formula; space group; case; method; remark; result
Y2Hf3Al9B6Ru12; Pmm2, no. 25; -; ML-r²SCAN; -; E_f -0.75 eV per atom
crystalline AlW/a-Al2O3, with 2 O/nm² at the interface; -; -; ML-r²SCAN; "a learned potential made the glass; this method failed a lab check"; effective work function 4.02 eV
In(101) on SnO(001) (litharge structure); -; -; ML-r2SCAN+rVV10; this method failed a lab check; work of separation W_sep 0.42 J/m^2
CoAl(110) on VN(110) (rock salt structure); -; -; ML-r2SCAN+rVV10; this method failed a lab check; work of separation W_sep 3.41 J/m^2
Ir (111)–GaPO4 (01−12) interface; -; -; ML-r2SCAN+rVV10; this method failed a lab check; work of separation W_sep 1.07 J/m^2
SmSI (0001) on a BaTe3 (101) substrate; -; -; ML-r2SCAN+rVV10 with HSE06 band edges; 4f levels left out; VBM of the film relative to the substrate -1.63 eV
Sm2GeO4Te; Pbcm, no. 57; T = 300 K; ML-r²SCAN; -; isotopically pure κph 2.85 W/(m·K)
Li2CdGeTe3Se; Cm; -; ML-r2SCAN+rVV10; -; hole effective mass mp* 0.58 mₑ
Au (gold); Fm-3m, no. 225; single tantalum impurity atom; ML-r²SCAN; -; enthalpy of solution from the pure element 0.41 eV
SrMg2Te3; Immm, no. 71; -; ML-r2SCAN and r2SCAN+rVV10; -; high-frequency dielectric constant ε∞ 6.80
F in the Cu matrix (T = 600 K); -; -; ML-r²SCAN; -; grain boundary segregation free energy -0.94 eV
Li3Ir; Fm-3m, no. 225; -; ML-r²SCAN; -; E_f -0.02 eV per atom